Approximate values: calculated results with some random noise added.

Approximate hybrid DFT (HSE06) complex binding energy (positive = bound) for (Ge_{Zr}-Sc_{Zr})[3-] formed from Ge_{Zr}[2-] + Sc_{Zr}[1-] for the (Ge_{Zr} + Sc_{Zr}) complex in monoclinic zirconium oxide (P21/c, #14): 0.30 eV.
For C on N's site next to In on Ga's site in wurtzite GaN (P63mc), approximate hybrid DFT (HSE06) gives the complex binding energy (positive = bound) for n-type limit, EF = Ec as -0.25 eV.
When the (Hf_{Al} + La_{Al}) complex in alpha-aluminium oxide (R-3c, #167) (remark: Hf_Al–La_Al(+3) may not be converged) is treated with approximate DFT (r2SCAN), the complex binding energy (positive = bound) for (Hf_{Al}-La_{Al})[3+] formed from Hf_{Al}[1+] + La_{Al}[2+] is about -0.59 eV.
As for the (N_{O} + V_{O}) complex in β-gallia (C2/m, #12), the complex binding energy (positive = bound) for (N_{O}-V_{O})[3+] formed from N_{O}[1+] + V_{O}[2+] with approximate hybrid DFT (HSE06) comes out at about -0.54 eV.
Question: For La on Zr's site next to Ti on Zr's site in monoclinic ZrO2 (P21/c), what is the complex binding energy (positive = bound) for (La_{Zr}-Ti_{Zr})[2-] formed from La_{Zr}[1-] + Ti_{Zr}[1-] in approximate hybrid DFT (HSE06)? Answer: -0.32 eV.
With the approximate hybrid DFT (HSE06) functional, the complex binding energy (positive = bound) for p-type limit, EF = Ev for the (N_{Se} + P_{Se}) complex in 2H-tungsten diselenide works out to 0.22 eV.
Within the approximate hybrid DFT (HSE06) approximation, the complex binding energy (positive = bound) for (Ca_{Hf}-V_{O})[1-] formed from Ca_{Hf}[2-] + V_{O}[1+] for Ca on Hf's site next to a vacancy of O in monoclinic HfO2 (P21/c) takes the value 1.02 eV.
For reference, the approximate hybrid DFT (HSE06) complex binding energy (positive = bound) for p-type limit, EF = Ev for the (H_{i} + H_{i}) complex in CuAu-I ordered InGaAs2 (P-4m2, #115, an ordered alloy) is 0.16 eV.
The approximate hybrid DFT (HSE06) number for the complex binding energy (positive = bound) for (Te_{Si}-O_{i})[0] formed from Te_{Si}[0] + O_{i}[0] of Te on Si's site next to interstitial O in diamond cubic Si (Fd-3m) is -0.1 eV.
According to approximate hybrid DFT (HSE06), the complex binding energy (positive = bound) for (V_{Si}-H_{i})[0] formed from V_{Si}[1-] + H_{i}[1+] for the (V_{Si} + H_{i}) complex in zinc blende silicon carbide (remark: v_Si–H_i can rearrange into a lower defect; v_Si can rearrange into a lower defect) equals 3.98 eV.
Using approximate DFT (r2SCAN), we find that the complex binding energy (positive = bound) for (H_{i}-H_{i})[2+] formed from H_{i}[1+] + H_{i}[1+] for the (H_{i} + H_{i}) complex in GaN (gallium(III) nitride) is -0.09 eV.
Density functional theory with approximate PBE0 puts the complex binding energy (positive = bound) for (Ga_{Si}-N_{O})[0] formed from Ga_{Si}[0] + N_{O}[0] for the (Ga_{Si} + N_{O}) complex in alpha-quartz silicon dioxide (P3221, #154) at about 1.79 eV.
Evaluating the complex binding energy (positive = bound) for (B_{N}-B_{N})[1+] formed from B_{N}[0] + B_{N}[1+] for the (B_{N} + B_{N}) complex in h-boron nitride (remark: B_N(+1) may not be converged) with approximate PBE0 gives 3.5 eV.
In the approximate DFT (r2SCAN) description of Li on Zn's site next to interstitial Li in wurtzite ZnO (P63mc) (remark: Li_Zn probably holds its hole too weakly here), the complex binding energy (positive = bound) for (Li_{Zn}-Li_{i})[0] formed from Li_{Zn}[1-] + Li_{i}[1+] is about 0.72 eV.
With the approximate DFT (r2SCAN) functional, the complex binding energy (positive = bound) for (O_{N}-H_{i})[2+] formed from O_{N}[1+] + H_{i}[1+] for the (O_{N} + H_{i}) complex in sinoite (disilicon dinitride oxide) (remark: O_N–H_i(+2) is lower with its parts further apart) works out to about -0.89 eV.
